In$_2$AsP(110) with an IrGa overlayer by ML-r2SCAN meta-GGA → γ$_{int}$ 0.67 J/m2
6H-SiC(000-1) with a Pd$_2$Si overlayer by ML-r2SCAN meta-GGA → γ$_{int}$ 1.84 J/m2